Surrogate-model predictions

Calculations on diffusion of Zr-site Si via Zr vacancies in tetragonal O2Zr (charge state -4) with surrogate DFT (r2SCAN) yield a migration barrier of 3.37 eV. Calculations on diffusion of C-site Mn via C vacancies in 3C-CSi (charge state -2) with ML-DFT (r2SCAN) yield a migration barrier of 4.31 eV.